{"formula": "Ag1 Fe1 Ge2 Ir2 Ti2", "sg": "P-4m2, #115", "xc": "ML-r2SCAN meta-GGA", "ρ0λ along the best axis [×10⁻¹⁶ Ω m²]": 22}
{"formula": "Ac1 N4 V1 Zn2", "sg": "I-42m, #121", "xc": "ML-r2SCAN shifted to the HSE06 gap+SOC", "direct absorption onset at α = 1 μm⁻¹ [eV]": 2.6}
{"formula": "C16H14FeRh6S4", "sg": "P-1", "xc": "ML-r2SCAN+rVV10", "valence-band density-of-states effective mass [mₑ]": 6}
{"formula": "O2 P4 S7 Ta2 Zn2", "sg": "P21/c, #14", "xc": "ML-r2SCAN meta-GGA", "Pugh ratio (K/G)": 1.7}